compound & theory & unrelaxed work of separation [J/m²] \\
\hline
Ru(0001)–BiOCl monolayer interface & ML-r²SCAN+rVV10 & 0.58 \\
RhTe2–BiOI monolayer interface & ML-r²SCAN+rVV10 & 0.24 \\
Pd(100)–GaTe monolayer interface & ML-r²SCAN+rVV10 & 1.57 \\
monolayer α-In2Se3 (octahedral In down) on Pd(111) & ML-r²SCAN+rVV10 & 1.64 \\
MoSi2(110)–Sb2Te3 monolayer interface & ML-r²SCAN+rVV10 & 1.23 \\
TiN(100)–MoSSe monolayer (Se side down) interface & ML-r²SCAN+rVV10 & 0.64 \\
Ru(10-10)–Bi2Se3 monolayer interface & ML-r²SCAN+rVV10 & 4.36 \\
Sn(101)–PtS2 monolayer interface & ML-r²SCAN+rVV10 & 0.48 \\
Ga(010)–ZrSe3 monolayer interface & ML-r²SCAN+rVV10 & 1.26 \\
IrO2(110)–phosphorene monolayer interface & ML-r²SCAN+rVV10 & 2.65 \\
TaSe2–BiOCl monolayer interface & ML-r²SCAN+rVV10 & 0.22 \\
IrO2(110)–arsenene monolayer interface & ML-r²SCAN+rVV10 & 2.10 \\
NbN(100)–SnO monolayer interface & ML-r²SCAN+rVV10 & 1.16 \\
monolayer MoSi2N4 on Ca2N & ML-r²SCAN+rVV10 & 0.88 \\
monolayer HfS2 on As(01-12) & ML-r²SCAN+rVV10 & 0.34 \\
ZrC(100)–ZrS2 monolayer interface & ML-r²SCAN+rVV10 & 0.90 \\
monolayer SnS2 on Ag(100) & ML-r²SCAN+rVV10 & 0.94 \\
Pt(100)–PdSe2 monolayer interface & ML-r²SCAN+rVV10 & 2.27 \\
In(101)–PtTe2 monolayer interface & ML-r²SCAN+rVV10 & 0.57 \\
NiAl(110)–ZrS2 monolayer interface & ML-r²SCAN+rVV10 & 0.89 \\
Mg(10-10)–α-In2Se3 monolayer (tetrahedral In down) interface & ML-r²SCAN+rVV10 & 1.10 \\
CoSi2(110)–InSe monolayer interface & ML-r²SCAN+rVV10 & 0.61 \\
TiTe2–ZrNCl monolayer interface & ML-r²SCAN+rVV10 & 0.22 \\
monolayer InSe on Ir(110) & ML-r²SCAN+rVV10 & 2.06 \\